Compound; Functional; Remark; Work of separation [J/m²]
P4/nmm BaHCl(101) on P-3m1 La2O3(0001); ML-r2SCAN+rVV10; this method failed a lab check; 0.78
PdP2O6(210) on hexagonal BN(0001); ML-r2SCAN+rVV10; this method failed a lab check; 0.26
TiAl(110) on SrTl(110); ML-r2SCAN+rVV10; this method failed a lab check; 1.67
Cu2O(110) on Ca4Sb2O(001); ML-r2SCAN+rVV10; this method failed a lab check; 1.71
TmIn3(100) on TiSi(001); ML-r2SCAN+rVV10; this method failed a lab check; 2.09
CoSi2(111) on RuGa2(111); ML-r2SCAN+rVV10; this method failed a lab check; 2.65
LuN(100) on N(100) [Fd-3m], lattice match 2; ML-r2SCAN+rVV10; this method failed a lab check; 0.73
SrF2(111) on BaWO4(112); ML-r2SCAN+rVV10; this method failed a lab check; 0.73